Estimated by a model fitted to DFT

diamond cubic Si, In on Si's site next to interstitial N / ML-predicted HSE06 / charge-conserving binding energy for In_Si(-1) + N_i(0) → In_Si–N_i(-1): 0.47 eV
rutile SnO2, Nb atom occupying a Sn site next to a Si_Sn substitution / ML-estimated HSE06 / complex binding energy for total charge +1: 0.23 eV
zinc-blende ZnSe, nearest-neighbour configuration of an extra Zn atom between lattice sites and the La-on-Zn substitution / ML-predicted HSE06 / pair binding energy (La_Zn(+1) + Zn_i(+2) → La_Zn–Zn_i(+3)): -0.59 eV
fluorite CaF2, Re on Ca's site next to Ti on Ca's site / ML-predicted HSE06 / neutral-state association energy: 0.86 eV
low quartz (SiO2), complex of substitutional nitrogen on the oxygen sublattice and antimony on the silicon site / estimated HSE06 / binding energy for all-neutral constituents: 3.67 eV
4H-SiC, complex formed by the vanadium interstitial and a native carbon interstitial / estimated DFT-HSE06 / association energy for C_i• + vanadium_i• → (C_i–vanadium_i)•• (positive means attraction): 2.28 eV
InGaZnO4 (P2/m), gallium replacing a zinc atom paired with lanthanum in place of one zinc atom, an ordered alloy / ML-estimated HSE06 / complex binding energy for total charge +2: -0.26 eV
bixbyite In2O3 (Ia-3), Ca substituting for In paired with Sn at an In site / ML-predicted HSE06 / binding energy (Fermi level at the conduction band's bottom): 0.47 eV
zinc-blende AlAs, S on As's site next to Zn on Al's site / surrogate HSE06 / binding energy (positive if they attract) (Fermi level at mid-gap): 0.68 eV
hexagonal La2O3 (P-3m1), Cr atom at an interstitial site beside Ti substituting for La / surrogate HSE06 / neutral complex dissociation energy: 0.87 eV
monoclinic ZrO2, interstitial F atom adjacent to the Be_Zr substitutional defect / estimated HSE06 / E_B (neutral): 0.71 eV
Hf0.5Zr0.5O2 in hafnia's polar orthorhombic form, with Hf and Zr in alternate (001) planes, manganese replacing a zirconium atom paired with the oxygen vacancy / ML-predicted HSE06 / binding energy, neutral complex from neutral partners: 4.33 eV
zinc-blende SiGe, Zn substituting for Ge with substitutional Al on the Ge site as its nearest neighbour, an ordered alloy / ML-HSE06 / binding energy (Fermi level at the valence band's top): 0.01 eV
wurtzite AlN (P63mc), substitutional Fe on the Al sublattice paired with Sb on the Al site / surrogate HSE06 / pair binding energy at total charge 0: 0.92 eV
tetragonal SrTiO3, arsenic on the titanium site next to carbon on the oxygen site / estimated HSE06 / binding energy (attraction positive) for As_Ti(+1) + C_O(0) → As_Ti–C_O(+1): 0.99 eV
zinc-blende CdTe, complex of a B atom occupying a Cd site and Mg on the Cd site / ML-predicted HSE06 / binding energy (positive if they attract) (B_Cd(+1) + Mg_Cd(0) → B_Cd–Mg_Cd(+1)): 0.08 eV
β-Ga2O3, nearest-neighbour configuration of Li at an interstitial site and the Ga vacancy / ML-predicted HSE06 / binding energy evaluated at the host's own trapped hole's level: -0.08 eV
θ-Al2O3 (C2/m), Zn on the Al sublattice paired with N at a site normally held by O at nearest-neighbour distance / ML-predicted HSE06 / binding energy when E_F lies at mid-gap: -0.5 eV
HfO2 (Pca21), Ta on Hf's site next to Ti on Hf's site / ML-predicted HSE06 / binding energy evaluated at mid-gap: 0.15 eV
β-Si3N4 (P63/m), Na_Si-Na_i complex / estimated HSE06 / complex binding energy, Na_Si(-3) + Na_i(+1) → Na_Si–Na_i(-2): 2.56 eV
cubic Y2O3, one Li atom in place of a host Y atom paired with N substituting for O at nearest-neighbour distance / ML-estimated HSE06 / association energy for Li_Y(-1) + N_O(+4) → Li_Y–N_O(+3): 3.64 eV
diamond-cubic Ge (Fd-3m), Te on the Ge sublattice with one O atom in an interstitial position as its nearest neighbour / estimated HSE06 / equilibrium binding energy at the valence band's top: 0.11 eV
MgO (Fm-3m), Ca_Mg substitution next to Sc in place of one Mg atom / surrogate HSE06 / binding energy (positive if they attract) (Ca_Mg(0) + Sc_Mg(0) + e⁻ → Ca_Mg–Sc_Mg(-1)): 0.13 eV
zinc-blende GaAs, carbon in place of one arsenic atom paired with yttrium on the gallium site / ML-predicted HSE06 / binding energy of the complex formed via C_As(-1) + Y_Ga(0) → C_As–Y_Ga(-1): 0.31 eV